Estimates, from a fitted model

For each compound: ML-estimated elastic modulus [GPa]; ML-estimated shear modulus [GPa]; ML-estimated thermal conductivity k [W/(m K)]; ML-estimated melting temperature [K]
Hf0.11Ti0.89 is 120 46 16.8 1794
RbSi5.2164C0.4536 is 130 51 6.3 1245
Y2Ni [I4/mcm, No. 140] is 50 18 3.33 1102
VC2 is 380 160 38.4 2381
Nb2Ga0.6Al0.4C is 280 110 22.4 2201
Gd1.92Dy0.08Zr2O7 is 220 90 1.69 2473
Cr3S is 200 77 6.9 1568
NaSb5S8 is 36 15 0.93 805
Mn0.34W0.66C is 480 210 28.5 2574
Ba0.92Ni4Sb2.6Sn9.4 is 110 40 16.8 1039
CaSi5 is 120 50 14.2 1173
Pm2S3 is 100 39 2.05 2032
Ga0.7La1.3N2.566 is 160 65 3.25 1601
KH12TeN4 is 19 7.8 1.67 509
Cs3Al2As3S12 is 23 9 0.99 848
AlSi2 is 110 45 55 970